Surrogate-model predictions

| formula | method | remark | separation work [J m-2] |
|---|---|---|---|
| P213 CoSi(110) on Pnma SrCaSi(100) | estimated r2SCAN+rVV10 | this method failed a lab check: work of separation | 1.65 |
| Cmcm ZrSi2(021) on C2/m TiO(20-1) | estimated r2SCAN+rVV10 | - | 2.09 |
| hexagonal C(0001) on top of AlO2H(100) | estimated r2SCAN+rVV10 | this method failed a lab check: work of separation | 0.25 |
| Re(10-10) on top of Nb6C5(021) | estimated r2SCAN+rVV10 | - | 5.09 |
| Ni3P(110) on top of PtCoO2(01-12) | estimated r2SCAN+rVV10 | - | 2.05 |
| PaAs(100) on top of AlSb(110) | estimated r2SCAN+rVV10 | this method failed a lab check: work of separation | 0.83 |
| P4/mmm FePd(101) on P4/nmm LaCuOSe(100) | estimated r2SCAN+rVV10 | this method failed a lab check: work of separation | 1.48 |
| BiO2(111) on top of HfSe2(0001) | estimated r2SCAN+rVV10 | - | 0.29 |
| NiSi(011) on top of Sn(110) | estimated r2SCAN+rVV10 | - | 1.78 |
| TaNi2(001) on top of InSb(100) | estimated r2SCAN+rVV10 | this method failed a lab check: work of separation | 2.48 |
| MgSe2(100) on top of AlSb(100) | estimated r2SCAN+rVV10 | - | 1.5 |
| CoGe(100) on top of IrF3(01-12) | estimated r2SCAN+rVV10 | this method failed a lab check: work of separation | 1.74 |
| RbCl(100) on top of TiO2(100) (P42/mnm) | estimated r2SCAN+rVV10 | - | 0.32 |
| R3m NiS(02-21) on F-43m InSb(110) | estimated r2SCAN+rVV10 | this method failed a lab check: work of separation | 0.75 |
| F-43m NiMnSb(110) on I-42d AgGaSe2(101) | estimated r2SCAN+rVV10 | this method failed a lab check: work of separation | 1.15 |
| RbAu(110) on top of t-HfO2(100) | estimated r2SCAN+rVV10 | - | 0.7 |
| I4/mmm MoSi2(110) on C2/m Hf2Te(001) | estimated r2SCAN+rVV10 | - | 1.79 |
| Fm-3m TiN(100) on Pm-3m Ni3Si(111) | estimated r2SCAN+rVV10 | - | 2.22 |
| hexagonal Co(10-10) on top of Ca3BN3(110) | estimated r2SCAN+rVV10 | this method failed a lab check: work of separation | 1.87 |
| Nb2Se3(10-1) on top of Fe(111) | estimated r2SCAN+rVV10 | - | 1.64 |
| CaPtF6(01-12) on top of polar orthorhombic ZrO2(210) | estimated r2SCAN+rVV10 | - | 1.03 |
| TiSi2(010) (Cmcm) on top of W5Si3(100) | estimated r2SCAN+rVV10 | - | 3.64 |
| BaSiO3(001) on top of Xe(110) | estimated r2SCAN+rVV10 | - | 0.16 |
| Im-3m V(111) on I41/amd BaCu2O2(100) | estimated r2SCAN+rVV10 | this method failed a lab check: work of separation | 2.67 |